Estimated by a model fitted to DFT

estimated HSE06 predicts that a chromium interstitial defect next to a copper-on-zinc substitution (Cr_i–Cu_Zn) in B4 zinc oxide has a binding energy (positive if they attract) (Cu_Zn(0) + Cr_i(+3) → Cu_Zn–Cr_i(+3)) of 0.56 eV.
ML-HSE06 gives a selenium-on-carbon substitution next to a phosphorus-on-carbon substitution (Se_C–P_C) in 4H-silicon carbide a binding energy (positive if they attract) (Fermi level at the conduction band's bottom) of -0.07 eV.
ML-predicted HSE06 gives an antimony-on-silicon substitution next to a sulfur-on-silicon substitution (Sb_Si–S_Si) in zinc-blende Si0.5Ge0.5 (ordered alloy) a binding energy (positive if they attract) (S_Si(+2) + Sb_Si(+1) → S_Si–Sb_Si(+3)) of -0.52 eV.
ML-estimated HSE06 gives a manganese interstitial defect next to an yttrium-on-aluminum substitution (Mn_i–Y_Al) in corundum (alumina) a binding energy (positive if they attract) (Y_Al(0) + Mn_i(+3) → Y_Al–Mn_i(+3)) of 0.3 eV.
ML-estimated HSE06 predicts that a lithium-on-gallium substitution next to a carbon-on-gallium substitution (Li_Ga–C_Ga) in beta-gallium oxide has a binding energy (positive if they attract) (C_Ga(+1) + Li_Ga(-1) → C_Ga–Li_Ga(0)) of 1.36 eV.
estimated HSE06 gives a beryllium-on-cadmium substitution next to an arsenic-on-tellurium substitution (Be_Cd–As_Te) in zinc-blende cadmium telluride a binding energy (positive if they attract) (between neutral defects) of 0.06 eV.
estimated HSE06 predicts that a cadmium-on-boron substitution next to a carbon-on-nitrogen substitution (Cd_B–C_N) in h-boron nitride [P6_3/mmc] has a binding energy (positive if they attract) (C_N(-1) + Cd_B(-1) → C_N–Cd_B(-2)) of -1.23 eV.
ML-predicted HSE06 gives a chlorine interstitial defect next to a lanthanum-on-scandium substitution (Cl_i–La_Sc) in cubic scandium oxide [Ia-3] a binding energy (positive if they attract) (La_Sc(0) + Cl_i(+1) → La_Sc–Cl_i(+1)) of 0.33 eV.
estimated HSE06 predicts that substitutional phosphorus next to substitutional sodium (P_C–Na_C) in carbon (C) [Fd-3m] has a binding energy (positive if they attract) (Na_C(-2) + P_C(+1) → Na_C–P_C(-1)) of 2.98 eV.
ML-estimated HSE06 gives a phosphorus-on-oxygen substitution next to a lanthanum-on-strontium substitution (P_O–La_Sr) in antiferrodistortive strontium titanate a binding energy (positive if they attract) (La_Sr(+1) + P_O(+5) → La_Sr–P_O(+6)) of -0.13 eV.
ML-estimated HSE06 predicts that a hydrogen interstitial defect next to a magnesium-on-gallium substitution (H_i–Mg_Ga) in wurtzite gallium nitride [P6_3mc] has a binding energy (positive if they attract) (Mg_Ga(-1) + H_i(+1) → Mg_Ga–H_i(0)) of 1.12 eV.
ML-predicted HSE06 gives an oxygen interstitial defect next to an iron interstitial defect (O_i–Fe_i) in molybdenite (molybdenum disulfide) [P6_3/mmc] a binding energy (positive if they attract) (Fe_i(+2) + O_i(0) → Fe_i–O_i(+2)) of 0.25 eV.
surrogate HSE06 gives a vanadium interstitial defect next to a sulfur-on-oxygen substitution in rutile germanium dioxide a binding energy (positive if they attract) (S_O(0) + vanadium_i(+2) → S_O–vanadium_i(+2)) of 0.23 eV.
estimated HSE06 gives a sodium interstitial defect next to the nitrogen self-interstitial (Na_i–N_i) in wurtzite aluminum nitride a binding energy (positive if they attract) (Fermi level at mid-gap) of 1.24 eV.
ML-HSE06 gives a nickel interstitial defect next to a silicon vacancy (Ni_i–Vac_Si) in diamond cubic silicon a binding energy (positive if they attract) (v_Si(0) + Ni_i(0) → v_Si–Ni_i(0)) of 1.33 eV.
surrogate HSE06 predicts that a nickel interstitial defect next to an oxygen vacancy defect (Ni_i–Vac_O) in cubic yttrium oxide [Ia-3] has a binding energy (positive if they attract) (v_O(-1) + Ni_i(-1) → v_O–Ni_i(-2)) of 0.98 eV.
ML-estimated HSE06 gives substitutional tin next to substitutional silicon (Sn_Ge–Si_Ge) in diamond-cubic germanium a binding energy (positive if they attract) (Si_Ge(0) + Sn_Ge(0) → Si_Ge–Sn_Ge(0)) of 0.01 eV.
surrogate HSE06 predicts that a hydrogen interstitial defect next to a carbon-on-cerium substitution (H_i–C_Ce) in cubic ceria has a binding energy (positive if they attract) (C_Ce(+2) + H_i(+1) → C_Ce–H_i(+3)) of 0.98 eV.
ML-HSE06 gives a hydrogen interstitial defect next to a carbon interstitial defect (H_i–C_i) in rutile titanium dioxide a binding energy (positive if they attract) (C_i(0) + H_i(+1) → C_i–H_i(+1)) of 0.58 eV.
surrogate HSE06 predicts that an oxygen vacancy defect next to a titanium-on-lanthanum substitution (Vac_O–Ti_La) in hexagonal lanthanum oxide [P-3m1] has a binding energy (positive if they attract) (Ti_La(-1) + v_O(-2) → Ti_La–v_O(-3)) of 0.48 eV.
estimated HSE06 predicts that Ga on O's site next to interstitial H in HfZrO4 [Pc] (an ordered alloy) has a binding energy (positive if they attract) (Ga_O(-2) + H_i(+1) → Ga_O–H_i(-1)) of 1.09 eV.
ML-HSE06 gives Al on Si's site next to Sn on Si's site in Si2N2O [Cmc21] a binding energy (positive if they attract) (between neutral defects) of 0.16 eV.
estimated HSE06 predicts that a lithium-on-silicon substitution next to a barium-on-silicon substitution (Li_Si–Ba_Si) in β-silicon nitride [P6_3/m] has a binding energy (positive if they attract) (Fermi level at the valence band's top) of 2.79 eV.
ML-HSE06 gives Fe on Mg's site next to Ti on Mg's site in MgO [Fm-3m] a binding energy (positive if they attract) (Fe_Mg(0) + Ti_Mg(+1) → Fe_Mg–Ti_Mg(+1)) of 0.21 eV.
ML-estimated HSE06 predicts that an yttrium-on-silicon substitution next to a germanium-on-silicon substitution (Y_Si–Ge_Si) in low quartz (silica) has a binding energy (positive if they attract) (Ge_Si(0) + Y_Si(+2) → Ge_Si–Y_Si(+2)) of 0.28 eV.
surrogate HSE06 gives Te on As's site next to interstitial K in CuAu-I ordered InGaAs2 [P-4m2] (an ordered alloy) a binding energy (positive if they attract) (Fermi level at the conduction band's bottom) of -0.31 eV.
ML-estimated HSE06 predicts that Si on O's site next to interstitial H in monoclinic HfO2 [P21/c] has a binding energy (positive if they attract) (between neutral defects) of 3.45 eV.
surrogate HSE06 predicts that a lithium interstitial defect next to a fluorine interstitial defect (Li_i–F_i) in m-zirconia has a binding energy (positive if they attract) (Fermi level at the conduction band's bottom) of 0.4 eV.
ML-estimated HSE06 predicts that an arsenic-on-selenium substitution next to a silver-on-tungsten substitution (As_Se–Ag_W) in 2H-tungsten diselenide has a binding energy (positive if they attract) (Fermi level at mid-gap) of 0.1 eV.
ML-HSE06 predicts that an oxygen vacancy defect next to an iron-on-beryllium substitution (Vac_O–Fe_Be) in bromellite (beryllium oxide) has a binding energy (positive if they attract) (Fe_Be(0) + v_O(+2) → Fe_Be–v_O(+2)) of 1.36 eV.
ML-estimated HSE06 predicts that Ge on Cu's site next to Lu on Cu's site in Cu2O [Pn-3m] has a binding energy (positive if they attract) (between neutral defects) of 0.31 eV.
surrogate HSE06 predicts that an iron interstitial defect next to an yttrium-on-indium substitution (Fe_i–Y_In) in bixbyite indium oxide has a binding energy (positive if they attract) (Y_In(0) + Fe_i(0) → Y_In–Fe_i(0)) of 0.1 eV.